Values estimated by a neural network for real and hypothetical materials:

ML-r²SCAN predicts that a (110)-oriented La4GaSi3 surface [Pmm2] has an electron work function of 2.8 eV.

ML-HSE gives the F_O defect in TlB4O6 [R-3] (remark: further charges may be stable) a (-/0) level relative to the valence band maximum of 3.3 eV.

ML-HSE gives Ni8Ag18Ge3Pd4S32 [F-43m] a predicted energy band gap of 0.0 eV.

ML-r²SCAN gives Ir2HfSb [Cmcm] a formation energy from the elements of -0.6 eV per atom.